Estimated by a model fitted to DFT

We ran surrogate HSE06 on a complex of Li in an interstitial position and H in an interstitial position in monoclinic hafnium oxide and found that its E_bind ((H_i-Li_i)⁰ formed from H_i⁻ + Li_i⁺, positive = bound) is 0.6 eV.
We ran ML-HSE06 on S on O's site next to Ta on Zr's site in monoclinic ZrO2 (P21/c) and found that its E_bind (E_F = E_v + E_g/2, positive = bound) is 0.09 eV.
We ran ML-estimated HSE06 on a complex of Mn in an interstitial position and a Sb substitutional on Ge in zincblende GeSi (ordered alloy phase) and found that its E_bind ((Sb_Ge-Mn_i)⁺ formed from Sb_Ge⁺ + Mn_i⁰, positive = bound) is 0.09 eV.
We ran ML-predicted HSE06 on a complex of a Cu substitutional on Ga and an As substitutional on Ga in monoclinic gallium oxide and found that its E_bind (E_F = E_v + E_g/2, positive = bound) is 1.14 eV.
When a complex of a vanadium substitutional on Si and a Bi substitutional on Si in 4H-silicon carbide is calculated with surrogate HSE06, the E_bind ((Bi_Si-vanadium_Si)⁺ formed from Bi_Si⁺ + vanadium_Si⁰, positive = bound) is 0.23 eV.
When a complex of Be in an interstitial position and an In-on-O antisite in InGaZnO4 (IGZO) (#10) (ordered alloy phase) is calculated with ML-HSE06, the E_bind ((In_O-Be_i)⁺ formed from In_O⁻ + Be_i²⁺, positive = bound) is 1.47 eV.
When a complex of a Si substitutional on Sn and a B substitutional on Sn in tetragonal rutile tin dioxide is calculated with estimated HSE06, the E_bind ((B_Sn-Si_Sn)⁰ formed from B_Sn⁰ + Si_Sn⁰, positive = bound) is 0.7 eV.
We ran ML-predicted HSE06 on a complex of Na in an interstitial position and Li in an interstitial position in Ge (germanium) and found that its E_bind (neutral pair from neutral constituents, positive = bound) is 0.05 eV.
When a complex of Fe in an interstitial position and a N substitutional on O in HfZrO4 (HZO) (#7) (ordered alloy phase) is calculated with ML-HSE06, the E_bind (neutral pair from neutral constituents, positive = bound) is 2.34 eV.
When Hf on Ga's site next to a vacancy of Ga in wurtzite GaN (P63mc) is calculated with ML-HSE06, the E_bind ((Hf_Ga-V_Ga)⁺ formed from Hf_Ga⁺ + V_Ga⁰, positive = bound) is 0.41 eV.
We ran ML-HSE06 on Ga on P's site next to Ta on In's site in zinc-blende InP (F-43m) and found that its E_bind (neutral pair from neutral constituents, positive = bound) is 2.08 eV.
When a complex of a S-on-Zn antisite and an O substitutional on S in zincblende zinc sulfide is calculated with ML-estimated HSE06, the E_bind (n-type limit, E_F = E_c, positive = bound) is 0.92 eV.
When a complex of a Lu substitutional on Si and a B substitutional on Si in zircon-type hafnium silicate is calculated with ML-predicted HSE06, the E_bind ((B_Si-Lu_Si)⁰ formed from B_Si⁰ + Lu_Si⁰, positive = bound) is 1.47 eV.
We ran ML-HSE06 on a complex of a vacancy on the O sublattice and a Mn substitutional on Ge in rutile germanium dioxide (#136) and found that its E_bind ((Mn_Ge-V_O)⁻ formed from Mn_Ge⁻ + V_O⁰, positive = bound) is 0.71 eV.